Approximate values: calculated results with some random noise added.

What does approximate DFT-r2SCAN give for the vacancy–solute binding energy (positive values indicate attraction) of diffusion of gold-site tin via gold vacancies in fcc gold? about 0.21 eV.
Approximate DFT-r2SCAN activation barrier for 3D migration (upper bound) for diffusion of interstitial carbon in β-gallium oxide (q=+4): about 2.28 eV.
Estimated energy of transfer from bulk Si0.75Ge0.25 to bulk silicon for the Si-on-Si0.75Ge0.25(001) heterojunction with Mg incorporated on an interfacial Ge or Si lattice site (1.66×10¹⁴/cm²) (remark: the alloy is an ordered stand-in) (approximate DFT-HSE06): about 0.20 eV.
Property: segregation energy from bulk GaAs; system: interstitial copper at the interface of GaAs grown on (001)-oriented germanium (0.78×10¹⁴/cm²) (remark: another sort of site lies lower); approximate DFT-r2SCAN value: about -0.4 eV.
For diffusion of interstitial antimony in ordered ferroelectric Hf0.5Zr0.5O2 (q=+5) (remark: The r2SCAN search in the smaller supercell gave a path whose top lies 0.3 eV above this path's highest saddle in that same cell; In r2SCAN the search met a form with two or more host atoms on other elements' sites, 2.4 eV under the path's top), the approximate DFT-r2SCAN activation barrier for 3D migration (upper bound) is about 3.6 eV.
What does approximate PBE0 give for the acceptor level (0/−1) above Ev of fluorine at an interstitial site (F(i)) in monoclinic zirconia (remark: the host may rearrange around F_i(0); F_i can rearrange into a lower defect)? about 2.4 eV.
Approximate DFT-HSE06 | the germanium-fluorine pair (Ge(Si)–F(i)) in low quartz (silica) (remark: Ge_Si–F_i can rearrange into a lower defect; F_i can rearrange into a lower defect) | association energy for (Ge(Si)–F(i))⁻¹ from Ge(Si)⁰ + F(i)⁻¹ (energy cost of separating the pair) | about -0.05 eV
System: 1L-WSeTe/1L-WSe2 (remark: this method failed a lab check: barrier for holes); functional: approximate r2SCAN+rVV10 with HSE06 band edges; valence band step from WSeTe to WSe2: -0.6 eV.
For the sulfur-vacancy pair (S(N)–V(N)) in zinc-blende boron nitride (remark: S_N–v_N(0) can rearrange into a lower defect; S_N–v_N can rearrange into a lower defect), the metastable acceptor level (0/−1) above Ev expected from approximate DFT-HSE06 is 5.44 eV.
According to approximate r2SCAN with HSE06 band edges, the n-type SBH for the interface between Sc5Si3 and Si (001), with segregated Hf (remark: this method failed its lab check) equals about 0.03 eV.
In the approximate DFT-r2SCAN description of a substitutional In impurity (Al or Ga site) at the AlAs/GaAs(001) interface (1.56×10¹⁴/cm²), the dopant energy in bulk AlAs relative to bulk GaAs is about -0.1 eV.
The approximate r2SCAN+rVV10 with HSE06 band edges data give the conduction band step from BiTeCl to LaOBr for 1L-LaOBr/1L-BiTeCl as 3.34 eV.
We report the approximate DFT-r2SCAN migration barrier for 3D percolation for diffusion of interstitial ruthenium in zinc-blende boron arsenide (q=0, unpaired electrons: 2) as about 1.6 eV.
In this work, the conduction band step from In0.5625Al0.4375As0.5625P0.4375 to InP for the In0.5625Al0.4375As0.5625P0.4375/InP interface on a (001) InP substrate at the approximate HSE06+SOC level is -0.6 eV.
With the approximate DFT-r2SCAN functional, the triple acceptor level (−2/−3) above Ev for the magnesium-magnesium pair (Mg(Si)–Mg(Si)) in α-quartz silica (remark: Mg_Si–Mg_Si(-3) may not be converged; Mg_Si–Mg_Si can rearrange into a lower defect) works out to 3.81 eV.
The approximate DFT-HSE06 data give the association energy for neutral pair from neutral constituents (energy cost of separating the pair) for the fluorine-silicon pair (F(O)–Si(In)) in bixbyite indium oxide as -0.04 eV.
The approximate r2SCAN+rVV10 with HSE06 band edges valence band step from Mo0.5W0.5Te2 to PtSSe for 1L-Mo0.5W0.5Te2/1L-PtSSe (remark: this method failed a lab check: barrier for holes) is about -1.46 eV.
For the E_mig within the (1 0 0) plane of diffusion of interstitial carbon in monoclinic zirconia (q=-2), approximate DFT-r2SCAN yields 2.21 eV.
